Machine-learning estimates, not calculations

ML-estimated hybrid DFT (HSE06) run on anatase (TiO2), chlorine at an interstitial site complexed with vanadium at an interstitial site (remark: shallow levels aren't counted) finished: transition level below conduction band (0/-1) = 0.12 eV
estimated HSE06 run on germanium, Zn replacing a Ge atom paired with a Na_i interstitial finished: binding energy of the pair in charge state -1 = 0.71 eV